Surrogate-model predictions

film of orthorhombic PtGe (101) on cubic Pb (111) / ML-r²SCAN+rVV10 / work of separation W_sep 1.69 J/m^2
film of cubic LiZn (110) on hexagonal V2GaC (0001) / ML-r²SCAN+rVV10 / work of separation W_sep 3.33 J/m^2
film of monoclinic Gd3BiO3 (100) on tetragonal BaWO4 (001) / ML-r²SCAN+rVV10 / work of separation W_sep 0.84 J/m^2
P21/c Pd7Se2(001) on Pm-3m LuPd(100) / ML-r²SCAN+rVV10 / work of separation W_sep 4.26 J/m^2
film of cubic TiIr3 (110) on cubic HoTl (110) / ML-r²SCAN+rVV10 / work of separation W_sep 4.4 J/m^2
Pt (001) on top of MoSi-terminated Mo3Si (001) / ML-r²SCAN+rVV10 (remark: this method has passed no lab check, and failed one on pairs that react) / work of separation W_sep 4.91 J/m^2
Fm-3m CaO(100) on Fm-3m SrPo(100) / ML-r²SCAN+rVV10 / work of separation W_sep 0.61 J/m^2
film of cubic HfN (100) on tetragonal XeIF7 (001) / ML-r²SCAN+rVV10 (remark: this method failed a lab check: work of separation) / work of separation W_sep 4.17 J/m^2
film of hexagonal Ta3AlC2 (0001) on cubic TmTl (100) / ML-r²SCAN+rVV10 / work of separation W_sep 3.42 J/m^2
Sn (100) on top of Ta2C (0001) / ML-r²SCAN+rVV10 (remark: this method has passed no lab check, and failed one on pairs that react) / work of separation W_sep 3.23 J/m^2
film of hexagonal Zr5Si3 (0001) on cubic ZnS (111)A / ML-r²SCAN+rVV10 (remark: this method failed a lab check: work of separation) / work of separation W_sep 2.18 J/m^2
P6/mmm YbSi2(11-20) on P63/m Ca5P3O12F(11-20) / ML-r²SCAN+rVV10 (remark: this method failed a lab check: work of separation) / work of separation W_sep 0.96 J/m^2
film of hexagonal Hf (0001) on orthorhombic Na2S5 (110) / ML-r²SCAN+rVV10 (remark: this method failed a lab check: work of separation) / work of separation W_sep 3.87 J/m^2
film of cubic Co2FeAl (100) on tetragonal SrO2 (001) / ML-r²SCAN+rVV10 (remark: this method failed a lab check: work of separation) / work of separation W_sep 3.34 J/m^2
film of cubic LaMg3 (100) on orthorhombic HfTe5 (010) / ML-r²SCAN+rVV10 / work of separation W_sep 1.79 J/m^2
film of cubic Mg2Sn (110) on trigonal CaZn2As2 (10-11) / ML-r²SCAN+rVV10 / work of separation W_sep 0.61 J/m^2
Cmcm CaTi2O4(010) on R-3m CuRhO2(10-14) / ML-r²SCAN+rVV10 (remark: this method failed a lab check: work of separation) / work of separation W_sep 3.24 J/m^2
P-3m1 Ge2Sb2Te5(0001) on P42/mnm SnO2(101) / ML-r²SCAN+rVV10 / work of separation W_sep 0.47 J/m^2
I4/mcm Ni2B(110) on P3121 BiPO4(0001) / ML-r²SCAN+rVV10 (remark: this method failed a lab check: work of separation) / work of separation W_sep 1.59 J/m^2
Im-3m Na(110) on Fd-3m C(110) / ML-r²SCAN+rVV10 (remark: this method failed a lab check: work of separation) / work of separation W_sep 1.59 J/m^2
La (111) on top of AlPO4 (10−12) / ML-r²SCAN+rVV10 (remark: this method failed a lab check: a work of adhesion's change between two substrates) / work of separation W_sep 1.73 J/m^2
I4/mcm TlInTe2(110) on I4/mmm Na2HgO2(110) / ML-r²SCAN+rVV10 / work of separation W_sep 0.38 J/m^2
film of orthorhombic CoGe2 (110) on rhombohedral RbSmO2 (0001) / ML-r²SCAN+rVV10 (remark: this method failed a lab check: work of separation) / work of separation W_sep 0.57 J/m^2
film of hexagonal Co (10-11) on orthorhombic BaH2 (001) / ML-r²SCAN+rVV10 (remark: this method failed a lab check: work of separation) / work of separation W_sep 1.49 J/m^2